ML-r2SCAN+rVV10 predicts that a cubic ZrO2(110)/rhombohedral AlF3(10-14) stack has an interface dipole potential step ΔV of -3.5 eV.
ML-r2SCAN+rVV10 gives P63cm YInO3(10-10) on I-42d CdGeAs2(101) an interface dipole potential step ΔV of -0.8 eV.
ML-r2SCAN+rVV10 predicts that a cubic GaN(110)/rhombohedral B6As(10-11) stack, coincidence cell 3 has an interface dipole potential step ΔV of -1.2 eV.
ML-r2SCAN+rVV10 predicts that a cubic KF(100)/monoclinic TaON(100) stack, coincidence cell 2 has an interface dipole potential step ΔV of -1.5 eV.
ML-r2SCAN+rVV10 gives an orthorhombic Li2PdO2(001)/orthorhombic SiB3(100) stack, coincidence cell 2 an interface dipole potential step ΔV of -2.1 eV.
ML-r2SCAN+rVV10 gives an orthorhombic CaNb2O4(011)/monoclinic ScNbO4(11-1) stack an interface dipole potential step ΔV of -0.2 eV.
ML-r2SCAN+rVV10 predicts that a cubic Si(100)/rhombohedral LaCuO2(01-12) stack has an interface dipole potential step ΔV of 2.0 eV.
ML-r2SCAN+rVV10 predicts that a cubic PbTe(100)/cubic AgCl(100) stack has an interface dipole potential step ΔV of -0.7 eV.